Estimated by a model fitted to DFT

With ML-estimated r2SCAN+rVV10, we obtain for ScAl$_{3}$ (110)/V$_{2}$C (110) a work of separation of 4.3 J/m².

Calculations on Y$_{5}$Si$_{3}$ (10$\bar{1}$0)/TiN (100) with ML-estimated r2SCAN+rVV10 yield a work of separation of 1.7 J/m².

With ML-estimated r2SCAN+rVV10, we obtain for Ir (001) on a Ta$_{3}$N$_{5}$ (110) substrate (remark: this method failed its lab check) a work of separation of 2.5 J/m².

With ML-estimated r2SCAN+rVV10, we obtain for Be(0001) on Mo2C(111) (ζ-Fe2N structure) (remark: this method has passed no lab check, and failed one on pairs that react) a work of separation of 3.1 J/m².

With ML-estimated r2SCAN+rVV10, we obtain for PdCu$_{3}$ (111)/ZrTe$_{2}$ (0001) a work of separation of 1.2 J/m².

With ML-estimated r2SCAN+rVV10, we obtain for Nb$_{3}$Sn (110)/La$_{2}$Hf$_{2}$O$_{7}$ (110) (remark: this method failed a lab check: work of separation) a work of separation of 1.5 J/m².

With ML-estimated r2SCAN+rVV10, we obtain for perovskite CaSnO$_{3}$ (001)/CuInSe$_{2}$ (110) a work of separation of 1.2 J/m².

With ML-estimated r2SCAN+rVV10, we obtain for ZrSi (001)/GdTaO$_{4}$ (010) (remark: this method failed a lab check: work of separation) a work of separation of 1.5 J/m².

Calculations on MgF$_{2}$ (100)/RbLuO$_{2}$ (0001) with ML-estimated r2SCAN+rVV10 yield a work of separation of 0.2 J/m².

Calculations on Ba$_{2}$HfS$_{4}$ (001)/Na$_{3}$OCl (100) with ML-estimated r2SCAN+rVV10 yield a work of separation of 0.7 J/m².

Calculations on Pnma IrSi(011) on P6/mmm YSi2(11-20) with ML-estimated r2SCAN+rVV10 yield a work of separation of 2.3 J/m².

With ML-estimated r2SCAN+rVV10, we obtain for Pm-3m ThRh3(111) on P63/mmc TaS2(0001) a work of separation of 2.4 J/m².

Calculations on HfRu (110)/As (0001) with ML-estimated r2SCAN+rVV10 yield a work of separation of 2.2 J/m².

With ML-estimated r2SCAN+rVV10, we obtain for Au (100)/CaZrO$_{3}$ (010) (remark: this method failed a lab check: work of separation) a work of separation of 1 J/m².

With ML-estimated r2SCAN+rVV10, we obtain for Nb$_{2}$O$_{5}$ (100)/RbO (011) a work of separation of 0.5 J/m².

With ML-estimated r2SCAN+rVV10, we obtain for ilmenite-type CaSnO$_{3}$ (01$\bar{1}$2)/GaP (110) a work of separation of 1.2 J/m².

With ML-estimated r2SCAN+rVV10, we obtain for YB$_{4}$ (110)/SrSi$_{6}$N$_{8}$ (010) (remark: this method failed a lab check: work of separation) a work of separation of 2.8 J/m².

Calculations on MgO (100)/Rb$_{2}$O (100) with ML-estimated r2SCAN+rVV10 yield a work of separation of 0.2 J/m².

With ML-estimated r2SCAN+rVV10, we obtain for Fm-3m HgF2(110) on I4/mmm Rb2HgO2(001) a work of separation of 0.5 J/m².

Calculations on BaTe (100)/TeO$_{3}$ (01$\bar{1}$2) with ML-estimated r2SCAN+rVV10 yield a work of separation of 2.1 J/m².

Calculations on P4/nmm HfSiS(001) on P4/mbm YB4(001) with ML-estimated r2SCAN+rVV10 yield a work of separation of 1.5 J/m².

With ML-estimated r2SCAN+rVV10, we obtain for Bi$_{2}$Ti$_{4}$O$_{11}$ (20$\bar{1}$)/Ho$_{2}$O$_{2}$Se (0001) a work of separation of 0.9 J/m².

Calculations on Fm-3m TaC(100) on P4/mmm MnAl(001) with ML-estimated r2SCAN+rVV10 yield a work of separation of 3.1 J/m².

Calculations on C2/m BiSe2(100) on P42/mnm MgF2(110) with ML-estimated r2SCAN+rVV10 yield a work of separation of 0.4 J/m².

With ML-estimated r2SCAN+rVV10, we obtain for P63/m Nb3Te4(10-10) on Pnma Co2Si(100) a work of separation of 2.8 J/m².

Calculations on Ta$_{3}$B$_{2}$ (100)/NaF (100) with ML-estimated r2SCAN+rVV10 (remark: this method failed a lab check: work of separation) yield a work of separation of 1.1 J/m².

Calculations on ScTe (10$\bar{1}$0)/BaAl$_{2}$Te$_{4}$ (100) with ML-estimated r2SCAN+rVV10 (remark: this method failed a lab check: work of separation) yield a work of separation of 0.4 J/m².

With ML-estimated r2SCAN+rVV10, we obtain for CaTe (100)/InAs (100) a work of separation of 0.8 J/m².

With ML-estimated r2SCAN+rVV10, we obtain for InBi (001)/KLaTe$_{2}$ (10$\bar{1}$4) (remark: this method failed a lab check: work of separation) a work of separation of 0.4 J/m².

Calculations on ScB$_{12}$ (100)/AlN (11$\bar{2}$0) with ML-estimated r2SCAN+rVV10 (remark: this method failed a lab check: work of separation) yield a work of separation of 3.5 J/m².

Calculations on VB (010)/cubic GeTe (111) with ML-estimated r2SCAN+rVV10 (remark: this method failed a lab check: work of separation) yield a work of separation of 2.8 J/m².

With ML-estimated r2SCAN+rVV10, we obtain for F-43m CdS(100) on P4mm BaTiO3(110) a work of separation of 0.8 J/m².